Estimates, from a fitted model

# ML-estimated electron affinity E_A [eV]; ML-estimated thermal conductivity [W/(cm K)]; ML-estimated static dielectric constant ε(0)
CuZnS₂, 4.51 0.103 9.8
CF₃H₆NSn, 2.39 0.0107 7.1
Na₀.₆Cu₁.₃₆S, 2.82 0.0098 13.7
SrAg₂SnH₅F₃, 2.06 0.0107 11.5
GeH5CI3N2, 3.87 0.0137 5.7
H6TeCNCl3, 3.47 0.0103 5.3
CGeH₆I₃N, 3.76 0.0111 6.0
Sr0.3Ca0.7Te, 2.74 0.0343 10.5
K2SeBr4Cl2, 3.56 0.0059 9.2
Zn₀.₅₃Sn₁.₄₇N₂, 4.25 0.140 16.7
Ni₂H₃C₂SBrN₄, 3.84 0.0288 6.1
Mg2AgLaTe4, 3.85 0.0084 15.3
Li₃CaCrF₈, 2.72 0.0170 6.8
As₂S₄Te (I4̄2d, tetragonal), 4.20 0.0142 15.4
LiMgAs₀.₄P₀.₆, 2.78 0.052 12.6
AuInSe₂, 4.48 0.0168 13.6
Hf₀.₉₈Zr₀.₀₂S₂, 5.03 0.069 26.1
I0.94Ho0.06, 4.34 0.0056 6.2
CH₆NGeBr₃, 3.25 0.0096 5.6
Tl3PdI5, 4.41 0.00466 16.0
InAs₀.₉₂N₀.₀₈, 4.68 0.085 15.3
PCl5, 3.97 0.0123 4.28
Zn0.76Sn1.24N2, 4.67 0.197 14.5
Rb₆SrGe₄Br₁₄Cl₂, 2.65 0.00342 12.0